Output of a DFT surrogate for materials that may not exist (not simulated directly).

Within ML-DFT-r2SCAN, amorphous Zr87P13 (remark: a learned potential made the glass) is found to have a gravimetric density of 6.37 g/cm³.
Gd on Cd's site in CdZnTe2 (P-4m2) (in the growth that favours it most) was studied in ML-r²SCAN+rVV10 with HSE06 band edges (remark: further charges may be stable), where its formation energy (E_F = E_g/2) equals 1.15 eV.
Within ML-r²SCAN+rVV10 with HSE06 band edges, RuAl(110) on SiO2(101) (α-cristobalite structure) is found to have an electron injection barrier of 3.71 eV.
Within ML-DFT-r2SCAN, triclinic Mo3 N8 Sr1 Y2 (P-1, no. 2) is found to have an electronic part of the relative permittivity at the r²SCAN level of 7.60.